Sc2SnHfO7 (#5), Sc-on-Hf antisite defect / ML-r²SCAN with HSE06 band edges (remark: further charges may be stable) / transition level above valence band (+1/0): 0.66 eV
non-crystalline Ti–Te–Se (7 at.% Ti, 19 at.% Te and 74 at.% Se) / ML-r²SCAN+rVV10 (remark: a learned potential made the glass) / Young's modulus: 15.5 GPa
HfGe2O6 (#60) / ML-DFT-r2SCAN / shear modulus: 122 GPa
LaYZr6Si4Ir (#79) / ML-DFT-r2SCAN / predicted band gap: 0.00 eV